Task: estimate the ML-r2SCAN result for a MoN contact to GaAs(100).
Answer: interfacial energy -2.16 J/m2

Task: estimate the ML-r2SCAN result for a HfGe contact to CdZnTe2(001).
Answer: interfacial energy 0.69 J/m2